Surrogate-model predictions

- monoclinic hafnium(IV) oxide (space group P2<sub>1</sub>/c), (F<sub>i</sub>–Li<sub>i</sub>) defect complex: ML-predicted DFT-HSE06 binding energy (positive if they attract) (Fermi level at the conduction band's bottom) 0.16 eV
- 2H-moly disulfide (space group P6<sub>3</sub>/mmc), (B<sub>Mo</sub>–C<sub>S</sub>) defect complex: ML-estimated DFT-HSE06 binding energy (positive if they attract) (B_Mo(-2) + C_S(-1) → B_Mo–C_S(-3)) -0.1 eV
- bixbyite diindium trioxide, (Ca<sub>In</sub>–Na<sub>In</sub>) defect complex: estimated DFT-HSE06 binding energy (positive if they attract) (Fermi level at the host's own trapped hole's level) 1.08 eV
- monoclinic indium gallium zinc oxide (space group P2/m), (Sn<sub>In</sub>–N<sub>i</sub>) defect complex, ordered alloy structure: ML-DFT-HSE06 (remark: shallow levels aren't counted) transition level below conduction band (+1/0) 1.2 eV
- 3C-carborundum, magnesium hopping between interstitial positions, q = +2: ML-estimated DFT-r2SCAN migration barrier 2.43 eV
- aluminium arsenide, nitrogen–vacancy pair moving on the arsenic sublattice, q = +1: estimated DFT-r2SCAN migration barrier 3.02 eV
- gallium monoarsenide, (Re<sub>Ga</sub>–Va<sub>As</sub>) defect complex: ML-DFT-HSE06 binding energy (positive if they attract) (Re_Ga(+1) + v_As(+1) → Re_Ga–v_As(+2)) 0.38 eV
- hexagonal lanthanum sesquioxide, silver hopping between interstitial positions, q = +2: estimated DFT-r2SCAN migration barrier 0.81 eV
- indium monophosphide, complex of a lutetium dopant on an indium site and interstitial vanadium: estimated DFT-HSE06 (remark: shallow levels aren't counted) transition level above valence band (+1/0) 1.28 eV
- aluminium nitride, manganese hopping between interstitial positions, q = +3: estimated DFT-HSE06 migration barrier 2.13 eV
- garnet Y<sub>3</sub>Al<sub>5</sub>O<sub>12</sub>, boron hopping between interstitial positions, q = +1: ML-estimated DFT-r2SCAN migration barrier 1.21 eV
- C (space group Fd-3m), Bi on C's site next to O on C's site: ML-estimated DFT-HSE06 (remark: shallow levels aren't counted) transition level below conduction band (-1/-2) 0.29 eV
- CuAu-I ordered InGaAs<sub>2</sub> (space group P-4m2), (N<sub>As</sub>–Y<sub>Ga</sub>) defect complex, ordered alloy structure: estimated DFT-HSE06 binding energy (positive if they attract) (N_As(0) + Y_Ga(0) → N_As–Y_Ga(0)) 0.65 eV
- β-Ga2O3 (space group C2/m), vacancy of O next to interstitial Na: surrogate DFT-HSE06 (remark: shallow levels aren't counted) transition level above valence band (+3/+1) 2.4 eV
- bixbyite scandium sesquioxide, cobalt hopping between interstitial positions, q = +1: estimated DFT-r2SCAN migration barrier 1.34 eV
- cuprite (red copper oxide), (N<sub>O</sub>–S<sub>O</sub>) defect complex: ML-predicted DFT-HSE06 binding energy (positive if they attract) (N_O(-1) + S_O(0) → N_O–S_O(-1)) 0 eV
- wurtzite GaN (space group P63mc), F on N's site next to N on Ga's site: ML-DFT-HSE06 binding energy (positive if they attract) (F_N(0) + N_Ga(0) → F_N–N_Ga(0)) 3.26 eV
- zinc-blende SiGe (space group F-43m), Ni on Si's site next to O on Si's site, an ordered alloy: ML-DFT-HSE06 (remark: shallow levels aren't counted) transition level above valence band (-1/-2) 1.02 eV
- zircon-type ZrSiO<sub>4</sub>, platinum hopping between interstitial positions, q = +4: estimated DFT-HSE06 migration barrier 1.21 eV
- gallium monophosphide, (Cl<sub>P</sub>–Mg<sub>Ga</sub>) defect complex: estimated DFT-HSE06 binding energy (positive if they attract) (Cl_P(0) + Mg_Ga(-1) → Cl_P–Mg_Ga(-1)) 0.65 eV
- hafnon (hafnium(IV) silicate), (Ge<sub>Hf</sub>–Ta<sub>Si</sub>) defect complex: ML-estimated DFT-HSE06 binding energy (positive if they attract) (between neutral defects) 1.44 eV
- monoclinic zirconium(IV) oxide (space group P2<sub>1</sub>/c), (Ni<sub>i</sub>–Ni<sub>i</sub>) defect complex: ML-DFT-HSE06 binding energy (positive if they attract) (Fermi level at the host's own trapped hole's level) -3.59 eV
- hexagonal germanium(IV) oxide, (Cr<sub>i</sub>–Mn<sub>i</sub>) defect complex: estimated DFT-HSE06 (remark: shallow levels aren't counted) transition level above valence band (+2/+1) 2.86 eV
- MgO (space group Fm-3m), N on O's site next to Sn on Mg's site: surrogate DFT-HSE06 binding energy (positive if they attract) (N_O(-1) + Sn_Mg(0) → N_O–Sn_Mg(-1)) 0.57 eV
- hexagonal boron nitride, (Br<sub>N</sub>–F<sub>N</sub>) defect complex: ML-estimated DFT-HSE06 binding energy (positive if they attract) (Br_N(0) + F_N(-2) → Br_N–F_N(-2)) 1.73 eV
- germanium, (Al<sub>Ge</sub>–Co<sub>i</sub>) defect complex: ML-estimated DFT-HSE06 binding energy (positive if they attract) (Fermi level at mid-gap) 0.5 eV
- corundum aluminum(III) oxide, iron–vacancy pair moving on the aluminum sublattice, q = +2: ML-DFT-r2SCAN migration barrier 2.8 eV
- α-quartz silicon(IV) oxide (space group P3<sub>2</sub>21), (Li<sub>Si</sub>–C<sub>i</sub>) defect complex: estimated DFT-HSE06 binding energy (positive if they attract) (Li_Si(0) + C_i(+2) → Li_Si–C_i(+2)) 4.88 eV
- tetragonal strontium titanium trioxide, (La<sub>Ti</sub>–Mn<sub>Ti</sub>) defect complex: ML-DFT-HSE06 binding energy (positive if they attract) (Fermi level at the host's own trapped hole's level) 0.1 eV
- HfZrO4 (space group Pc), interstitial Li next to interstitial O, an ordered alloy: ML-DFT-HSE06 (remark: shallow levels aren't counted) transition level above valence band (-1/-3) 5.41 eV
- fluorite calcium difluoride, (B<sub>Ca</sub>–Ti<sub>Ca</sub>) defect complex: ML-estimated DFT-HSE06 binding energy (positive if they attract) (between neutral defects) 1.31 eV
- wurtzite beryllium monoxide, indium hopping between interstitial positions, q = +3: estimated DFT-HSE06 migration barrier 1.8 eV